La2ScNi4Sb3 (space group P-4m2) by ML-DFT (r2SCAN) → formation energy with spin-orbit coupling -0.8 eV/atom